Estimates for ideal, clean interfaces

TiGe$_{2}$(111) [Fddd] covered by CoGe(100) [C2/m] by estimated r²SCAN+rVV10 => work of separation 2.65 J/m²
Zr$_{5}$Ge$_{3}$(10$\bar{1}$0) [P6$_{3}$/mcm] covered by PaAs(100) [Fm$\bar{3}$m] by estimated r²SCAN+rVV10 => work of separation 2.86 J/m²
Pbcn V2C(110) on Fd-3m C(110) by estimated r²SCAN+rVV10 (remark: this method failed a lab check: work of separation) => work of separation 6 J/m²
La$_{2}$Zr$_{2}$O$_{7}$(110) [Fd$\bar{3}$m] covered by BiGaO$_{3}$(001) [Pcca] by estimated r²SCAN+rVV10 => work of separation 0.79 J/m²
Al3Sc(111) on K-ended KMgF3(001) (cubic perovskite structure) by estimated r²SCAN+rVV10 (remark: this method failed a lab check: a work of adhesion's change between two substrates) => work of separation 0.32 J/m²
BaB$_{2}$Se$_{6}$(001) [Cmce] covered by YB$_{2}$(11$\bar{2}$0) [P6/mmm] by estimated r²SCAN+rVV10 (remark: this method failed a lab check: work of separation) => work of separation 2.04 J/m²
F-43m InSb(110) on Immm RbO(013) by estimated r²SCAN+rVV10 => work of separation 0.24 J/m²
NaRhO$_{2}$(10$\bar{1}$4) [R$\bar{3}$m] covered by PaN(111) [Fm$\bar{3}$m] by estimated r²SCAN+rVV10 (remark: this method failed a lab check: work of separation) => work of separation 5.68 J/m²
WS$_{2}$(0001) [P6$_{3}$/mmc] covered by Tc(10$\bar{1}$1) [P6$_{3}$/mmc] by estimated r²SCAN+rVV10 (remark: this method failed a lab check: work of separation) => work of separation 1.28 J/m²
WN(10$\bar{1}$0) [P$\bar{6}$m2] covered by TaAs(103) [I4$_{1}$md] by estimated r²SCAN+rVV10 => work of separation 1.03 J/m²
P63/mmc NiAs(10-11) on Fm-3m Li3Sb(111) by estimated r²SCAN+rVV10 (remark: this method failed a lab check: work of separation) => work of separation 1.28 J/m²
Pm-3m NbRh3(110) on P63/mmc Ho(10-10) by estimated r²SCAN+rVV10 => work of separation 4.51 J/m²
YNiBi(110) [F$\bar{4}$3m] covered by ZrO$_{2}$(110) [Fm$\bar{3}$m] by estimated r²SCAN+rVV10 => work of separation 1.49 J/m²
Fd-3m LaMg2(100) on R-3m HgIn(10-14) by estimated r²SCAN+rVV10 => work of separation 2.32 J/m²
CuCrO$_{2}$(1$\bar{1}$02) [R$\bar{3}$m] covered by Ir$_{2}$Si(001) [Pnma] by estimated r²SCAN+rVV10 (remark: this method failed a lab check: work of separation) => work of separation 1.75 J/m²
Cmcm ScGe(001) on Fm-3m Th(100) by estimated r²SCAN+rVV10 => work of separation 2.04 J/m²
LaSe(100) [Fm$\bar{3}$m] covered by CaTi$_{2}$O$_{4}$(001) [Cmcm] by estimated r²SCAN+rVV10 => work of separation 1.09 J/m²
KAlF$_{4}$(102) [P4/mbm] covered by TiAl(101) [P4/mmm] by estimated r²SCAN+rVV10 (remark: this method failed a lab check: work of separation) => work of separation 0.6 J/m²
P4/mbm Hf3Si2(100) on I-43d Y2C3(110) by estimated r²SCAN+rVV10 => work of separation 3.51 J/m²
Pm-3n V3Sb(111) on I4/mmm MoSi2(110) by estimated r²SCAN+rVV10 => work of separation 4.01 J/m²
Ta$_{5}$N$_{6}$(0001) [P6$_{3}$/mcm] covered by LaGa$_{2}$(0001) [P6/mmm] by estimated r²SCAN+rVV10 => work of separation 2.17 J/m²
InBi(001) [P4/nmm] covered by Zr$_{2}$Si(001) [I4/mcm] by estimated r²SCAN+rVV10 => work of separation 2.41 J/m²
Rh(111)/Ti$_{5}$Si$_{3}$(10$\bar{1}$0) (Mn5Si3 type) by estimated r²SCAN+rVV10 (remark: this method has passed no lab check, and failed one on pairs that react) => work of separation 5.73 J/m²
AlGa$_{3}$N$_{4}$(010) [Cm] [wurtzite (11-20)] covered by InF$_{3}$(01$\bar{1}$2) [R$\bar{3}$c] by estimated r²SCAN+rVV10 => work of separation 2.21 J/m²
Ce(001)/B-terminated ReB$_{2}$(0001) (rhenium diboride type) by estimated r²SCAN+rVV10 (remark: this method has passed no lab check, and failed one on pairs that react) => work of separation 3.79 J/m²
ZrS(001) [P4/nmm] covered by ThSe(100) [Fm$\bar{3}$m] by estimated r²SCAN+rVV10 => work of separation 0.81 J/m²
Pm-3m ErMg(100) on P6/mmm NdGa2(0001) by estimated r²SCAN+rVV10 => work of separation 2.73 J/m²
P-62m Pt2Ge(10-11) on I4/mmm Mn2Au(103) by estimated r²SCAN+rVV10 => work of separation 3.02 J/m²
MoP(10$\bar{1}$1) [P$\bar{6}$m2] covered by Pd$_{3}$S(111) [Cmcm] by estimated r²SCAN+rVV10 => work of separation 3.2 J/m²
P42/mnm SnO2(100) on Fm-3m CaF2(110) by estimated r²SCAN+rVV10 => work of separation 0.96 J/m²
Amm2 BaTiO3(010) on P42/mnm Bi2MgO6(110) by estimated r²SCAN+rVV10 => work of separation 1.63 J/m²
GaSb(110) [F$\bar{4}$3m] covered by Cu$_{2}$ZnSiTe$_{4}$(110) [I$\bar{4}$2m] by estimated r²SCAN+rVV10 => work of separation 0.64 J/m²